Machine-learning estimates for materials that may not exist (not simulated directly).

ML-r²SCAN+U predicts that Ba<sub>2</sub>FeCu<sub>2</sub>Ni<sub>3</sub>NO<sub>11</sub> [P3] has an isochoric specific heat capacity (298 K) of 0.465 J g⁻¹ K⁻¹.
ML-r²SCAN+rVV10 gives SiIr<sub>2</sub>Se<sub>4</sub> [Fd-3m] an isochoric specific heat capacity (298 K) of 0.220 J g⁻¹ K⁻¹.
ML-r²SCAN gives Mg<sub>12</sub>Al<sub>12</sub>FeCo [Im-3] an isochoric specific heat capacity (298 K) of 0.818 J g⁻¹ K⁻¹.
ML-r²SCAN+rVV10 predicts that SrO<sub>2</sub>Te<sub>2</sub> [P-3m1] has an isochoric specific heat capacity (298 K) of 0.300 J g⁻¹ K⁻¹.